# A fitted model's guesses (not calculations)

Calculations on Li2Sn3O9 (space group No. 46) with ML-r2SCAN+U yield a mean electron mass of 0.70 electron masses. Calculations on the junction between InSb and Zn0.3125Cd0.6875Se0.125Te0.875, coherently strained to (001)-oriented In0.8125Ga0.1875Sb with ML-HSE06+SOC (remark: this method failed a lab check) yield an electron barrier from the first layer into the second of 0.38 eV. With ML-r2SCAN+rVV10, we obtain for Bi2AlAu2 (space group No. 11) an estimated band gap of 0.00 eV. With ML-r2SCAN meta-GGA, we obtain for AuPtDy (space group No. 63) (remark: 4f levels left out) an estimated band gap of 0.00 eV. Calculations on CoCaTeO6 (space group No. 9) with ML-r2SCAN meta-GGA yield a mean lattice thermal conductivity with one isotope of each element at 300 K by the Boltzmann equation in r2SCAN of 8.9 W/(m K). Calculations on the junction between BaSnO3 and Sr0.5Pb0.5Zr0.5Ge0.5O3, coherently strained to (001)-oriented BiInO3 with an ML model of a dielectric-dependent hybrid+SOC (remark: this method failed a lab check) yield a hole barrier from the first layer into the second of -1.22 eV. Calculations on substitutional nitrogen on the oxygen site in NbPtLaO6 (space group No. 2) (in the growth that favours it most) with ML-r2SCAN with HSE06 band edges (remark: further charges may be stable) yield a formation energy with Fermi level in mid gap of 3.90 eV. With ML-r2SCAN meta-GGA, we obtain for TlH5P2O8 (space group No. 15) an electronic permittivity of 2.56. With ML-r2SCAN meta-GGA, we obtain for Pd3Ni (space group Pm-3m) (remark: without LO-TO splitting) a top optical phonon of 212 cm⁻¹. Calculations on cubic TbHg(110)/monoclinic CaGa4O7(100) with ML-r2SCAN+rVV10 (remark: this method failed a lab check) yield a work of separation of 2.86 J/m². With ML-HSE06 hybrid DFT, we obtain for the C9H7TlO7(211) surface (space group No. 2) (from the bulk band edges) an ionization potential of 6.68 eV. Calculations on LiAl5Te8 (space group P-42m) (at 300 K) with ML-r2SCAN+rVV10 yield an isotopically pure lattice thermal conductivity of 5.0 W/(m K). With an ML model of a dielectric-dependent hybrid+SOC, we obtain for the junction between KTaO3 and CaTiO3, coherently strained to (001)-oriented SrTiO3 (remark: this method failed a lab check) a hole barrier from the first layer into the second of -0.27 eV. Calculations on 4H-SiC(000-1) contacted by TaMoN with ML-r2SCAN meta-GGA yield an interface energy of 0.31 J/m². With ML-r2SCAN meta-GGA, we obtain for the AlNaP(10-10) surface (space group No. 164) a work function of 2.90 eV. With ML-r2SCAN+D3, we obtain for a-Ga–Ge–Se–S (8 at.% Ga, 20 at.% Ge, 37 at.% Se and 35 at.% S) (remark: a learned potential made the glass) an estimated gap without tail states of 1.85 eV.